Q: What does ML-r2SCAN+rVV10 give for a Cr(100) contact to GaSe monolayer?
A: The unrelaxed W_sep is 4.18 J/m².

Task: estimate the ML-r2SCAN with HSE06 band edges result for a F-for-O substitution in AgInW2O8 (silver indium tungstate) (No. 13) (at the allowed chemical potentials that minimize its formation energy) (remark: further charges may be stable).
Answer: formation energy for EF in the middle of the band gap 0.88 eV

Q: What does ML-r2SCAN+rVV10 give for the dilute limit of Ir doping in Se (selenium) (No. 166)?
A: The solution energy referenced to the solute's elemental chemical potential is -0.46 eV.

Q: What does ML-r2SCAN give for a Mg8GaN4(321) slab (No. 87)?
A: The work function is 3.29 eV.

Task: estimate the ML-r2SCAN with HSE06 band edges result for TiSi on F-terminated diamond(110) (remark: this method failed a lab check).
Answer: ΦBn 0.95 eV

Q: What does ML-RPBE give for a lanthanum zirconate pyrochlore(210) slab?
A: The energy of hydrogen adsorption with the revised Perdew–Burke–Ernzerhof (RPBE) functional is -0.48 eV.

Task: estimate the ML-PBEsol result for the (100) surface of Zr6CuAu2 (Fmmm).
Answer: work function 3.83 eV

Task: estimate the ML-r2SCAN+rVV10 result for Rb8Cs4S3Cl6 (No. 65) (T/K = 300).
Answer: isotopically pure κph 0.64 W m⁻¹ K⁻¹